Estimated by a model fitted to DFT

Within surrogate r2SCAN+rVV10, tungsten diphosphide (111)/RbHoS2(11-20) (remark: this method failed a lab check: work of separation) is found to have a work of separation per unit area of 1.07 J m-2.
Fe3Al2Si4(021)/selenium(10-10) was studied in surrogate r2SCAN+rVV10 (remark: this method failed a lab check: work of separation), where its work of separation per unit area equals 1.89 J m-2.